Estimated by a model fitted to DFT

crystal; symmetry; system; method; result
4H-SiC; -; Sc on the Si site beside an As atom occupying a C site; estimated HSE06; equilibrium binding energy at the conduction band's bottom 0.57 eV
alpha-quartz SiO2; -; Sn atom occupying a Si site paired with a C_i interstitial; surrogate HSE06; binding energy for Sn_Si(0) + C_i(+2) → Sn_Si–C_i(+2) 0.73 eV
polar orthorhombic HfO2; -; Mg-on-Hf substitution immediately neighbouring substitutional W on the Hf site; estimated HSE06; binding energy of the -3 complex -0.18 eV
HfZrO4; Pc; Al replacing a Zr atom paired with an extra, interstitial Cr atom, an ordered alloy; ML-HSE06; binding energy of the neutral pair 3.68 eV
hafnon (HfSiO4); -; Cu interstitial beside Ti at a Hf site; ML-predicted HSE06; complex binding energy for total charge +2 0.45 eV